Rough figures, taken from calculations and perturbed at random

| crystal | symmetry | case | theory | remark | result |
|---|---|---|---|---|---|
| cassiterite (stannic oxide) | - | Al_Sn-Al_Sn complex | approximate hybrid DFT (HSE06) | - | E_bind (positive if bound) for Al_Sn^{×} + Al_Sn^{•} ⇌ (Al_Sn–Al_Sn)^{•} 0.26 eV |
| monoclinic hafnium dioxide | - | W_Hf-C_O complex | approximate hybrid DFT (HSE06) | C_O–W_Hf(+5) has rearranged away from the named sites; the host may rearrange around C_O–W_Hf(+4); C_O–W_Hf can rearrange into a lower defect | ε(5+/4+) − Ev 1.9 eV |
| quartz (silicon dioxide) | P3221 | F_i-N_O complex | approximate hybrid DFT (HSE06) | N_O–F_i can rearrange into a lower defect | ε(0/1-) − Ev 4.5 eV |
| Al2O3 | R-3c | Ru migration by the interstitial mechanism, corundum, charge +1, unpaired electrons: 1 | approximate DFT (r2SCAN) | - | Em in the (0 0 1) plane 2.98 eV |
| 4H-carborundum | P63mc | migration of the vanadium interstitial, neutral, unpaired electrons: 1 | approximate DFT (r2SCAN) | The lowest form's or the saddle's largest moves, in the smaller cell and then in HSE06, add up to over 0.8 Å, so HSE06's value is less sure | Em in the (0 0 1) plane 3.2 eV |
| 2H-molybdenum(IV) sulfide | - | W_Mo-O_S complex | approximate hybrid DFT (HSE06) | - | E_bind (positive if bound) for Fermi energy at mid-gap -0.07 eV |
| carbon (C) | Fd-3m | V_C-Sn_C complex | approximate hybrid DFT (HSE06) | - | E_bind (positive if bound) for Sn_C^{×} + V_C′ ⇌ (Sn_C–V_C)′ 9.29 eV |
| W | Im-3m | Mn migration by the vacancy mechanism, bcc, on W's site, paired with a vacancy of W | approximate DFT (r2SCAN) | - | migration barrier for 3D diffusion 2.22 eV |
| wurtzite aluminium nitride | P63mc | vacancy-assisted diffusion of substitutional Fe on Al sites, -3 charge state, unpaired electrons: 5 | approximate hybrid DFT (HSE06) | - | Em in the (0 0 1) plane 2.12 eV |
| wurtzite zinc(II) oxide | - | Na_Zn-Li_Zn complex | approximate hybrid DFT (HSE06) | a level of Li_Zn(0) may be missing; Li_Zn probably holds its hole too weakly here; a level of Na_Zn may be missing | E_bind (positive if bound) for Li_Zn^{×} + Na_Zn′ ⇌ (Li_Zn–Na_Zn)′ 0.48 eV |
| diamond cubic elemental silicon | - | H_i-Au_Si complex | approximate hybrid DFT (HSE06) | - | E_bind (positive if bound) for Au_Si′ + H_i′ ⇌ (Au_Si–H_i)′′ 1.03 eV |
| zinc-blende SiGe | - | H_i-Sb_Si complex, alloy in an ordered configuration | approximate hybrid DFT (HSE06) | Sb_Si–H_i(0) can rearrange into a lower defect; Sb_Si–H_i can rearrange into a lower defect | ε(2+/0) − Ev -0.19 eV |
| hexagonal La2O3 | P-3m1 | Si on La's site next to interstitial O | approximate hybrid DFT (HSE06) | - | E_bind (positive if bound) for Fermi energy at mid-gap 1.47 eV |
| monoclinic zirconium oxide | - | V_Zr-Ti_Zr complex | approximate hybrid DFT (HSE06) | some electrons of Ti_Zr–v_Zr(-5) may be the host's own; Ti_Zr–v_Zr(-5) may not be converged; Ti_Zr–v_Zr can rearrange into a lower defect | ε(4-/5-) − Ev 4.48 eV |
| Si2N2O | Cmc21 | Al on Si's site next to a vacancy of N | approximate hybrid DFT (HSE06) | Al_Si–v_N(+2) can rearrange into a lower defect; Al_Si–v_N can rearrange into a lower defect | ε(2+/0) − Ev 0.98 eV |
| zinc-blende aluminium arsenide | F-43m | V_As-V_Al complex | approximate hybrid DFT (HSE06) | v_Al can rearrange into a lower defect | E_bind (positive if bound) for V_Al′′′ + V_As^{•} ⇌ (V_Al–V_As)′′ 2.69 eV |
| cubic Y2O3 | Ia-3 | Ge on Y's site next to Hf on Y's site | approximate hybrid DFT (HSE06) | - | E_bind (positive if bound) for Fermi level at the host's own trapped hole's level 0.17 eV |
| boron nitride (BN) | F-43m | O_N-Mg_B complex | approximate hybrid DFT (HSE06) | - | E_bind (positive if bound) for Mg_B′ + O_N^{•} ⇌ (Mg_B–O_N)^{×} 1.95 eV |
| tetragonal stannous oxide | P4/nmm | vacancy-assisted diffusion of substitutional S on O sites, neutral | approximate DFT (r2SCAN) | The lowest form's or the saddle's largest moves, in the smaller cell and then in HSE06, add up to over 0.8 Å, so HSE06's value is less sure | Em in the (0 0 1) plane 1.24 eV |
| zinc-blende gallium(III) arsenide | - | Si_As-Mg_Ga complex | approximate hybrid DFT (HSE06) | - | ε(1-/2-) − Ev 0.83 eV |
| alpha-quartz germanium oxide | - | V_O-N_O complex | approximate hybrid DFT (HSE06) | N_O–v_O(0) has rearranged away from the named sites; N_O–v_O(-1) has rearranged away from the named sites | ε(0/1-) − Ev 4.02 eV |
| cuprite (dicopper oxide) | - | H_i-Na_Cu complex | approximate hybrid DFT (HSE06) | - | E_bind (positive if bound) for Fermi energy at the valence band edge 0.18 eV |
| bcc niobium metal | Im-3m | migration of the He interstitial | approximate DFT (r2SCAN) | - | migration barrier for 3D diffusion 0.41 eV |
| wurtzite beryllia | P63mc | migration of the Sb interstitial, -1 charge state | approximate hybrid DFT (HSE06) | - | Em in the (0 0 1) plane 1.23 eV |
| alpha-gallium(III) nitride | - | S_N-Mn_Ga complex | approximate hybrid DFT (HSE06) | - | E_bind (positive if bound) for Fermi energy at mid-gap 0.58 eV |
| HfZrO4 | Pc | F on O's site next to interstitial H, an ordered alloy | approximate hybrid DFT (HSE06) | - | E_bind (positive if bound) for F_O^{•} + H_i^{•} ⇌ (F_O–H_i)^{••} 0.04 eV |
| beta-gallia | C2/m | Li_i-Zn_Ga complex | approximate hybrid DFT (HSE06) | - | E_bind (positive if bound) for neutral pair from neutral constituents 3.89 eV |
| cubic indium(III) phosphide | F-43m | P_In-P_In complex | approximate hybrid DFT (HSE06) | - | E_bind (positive if bound) for neutral pair from neutral constituents 1.38 eV |
| CuAu-I ordered InGaAs2 | P-4m2 | V_In-S_As complex, alloy in an ordered configuration | approximate hybrid DFT (HSE06) | v_In can rearrange into a lower defect | E_bind (positive if bound) for Fermi energy at the conduction band edge 0.79 eV |
| diamond-cubic Ge | Fd-3m | S on Ge's site next to interstitial H | approximate hybrid DFT (HSE06) | - | E_bind (positive if bound) for neutral pair from neutral constituents 1.7 eV |
| zinc-blende ZnS | F-43m | migration of the Mo interstitial, +3 charge state, unpaired electrons: 3 | approximate hybrid DFT (HSE06) | - | migration barrier for 3D diffusion 1.13 eV |
| zinc-blende cadmium(II) telluride | F-43m | vacancy-assisted diffusion of substitutional P on Te sites, +1 charge state | approximate DFT (r2SCAN) | - | migration barrier for 3D diffusion 1.78 eV |